According to ML-r²SCAN, tantalum containing dissolved manganese at 600 kelvin has a Gibbs free energy of grain boundary segregation of -0.70 eV.

According to ML-r²SCAN, titanium containing dissolved yttrium at 550 kelvin has a Gibbs free energy of grain boundary segregation of -0.27 eV.

At the ML-r²SCAN level, tantalum containing dissolved sulfur at 900 kelvin shows a Gibbs free energy of grain boundary segregation of -2.29 eV.

According to ML-r²SCAN, La in Al at 750 K has a Gibbs free energy of grain boundary segregation of -1.79 eV.

At the ML-r²SCAN level, copper containing dissolved arsenic at 700 kelvin shows a Gibbs free energy of grain boundary segregation of -0.59 eV.

At the ML-r²SCAN level, Sn in Ti at 850 K shows a Gibbs free energy of grain boundary segregation of -0.23 eV.

At the ML-r²SCAN level, silver containing dissolved antimony at 850 kelvin shows a Gibbs free energy of grain boundary segregation of -0.15 eV.

According to ML-r²SCAN, aluminum containing dissolved manganese at 500 kelvin has a Gibbs free energy of grain boundary segregation of -0.10 eV.

According to ML-r²SCAN, rhodium containing dissolved titanium at 500 kelvin has a Gibbs free energy of grain boundary segregation of -0.16 eV.

At the ML-r²SCAN level, molybdenum containing dissolved zirconium at 600 kelvin shows a Gibbs free energy of grain boundary segregation of -0.62 eV.

According to ML-r²SCAN, tantalum containing dissolved tin at 850 kelvin has a Gibbs free energy of grain boundary segregation of -0.43 eV.

At the ML-r²SCAN level, copper containing dissolved indium at 500 kelvin shows a Gibbs free energy of grain boundary segregation of -0.56 eV.